These calculated values have been blurred a little, so none is exact

Compound, Case, Theory, Remark, "E_b ((Ba_Hf–Y_Hf)′ from Ba_Hf× + Y_Hf′, isolated defects minus complex) [eV]"
m-hafnium dioxide, pair made of substitutional Ba on the Hf site and substitutional Y on the Hf site (BaHf–YHf), approximate hybrid DFT (HSE06), Ba_Hf–Y_Hf(-1) has rearranged away from the named sites; the host may rearrange around Ba_Hf–Y_Hf(-1); the host may rearrange around Ba_Hf(0), 0.44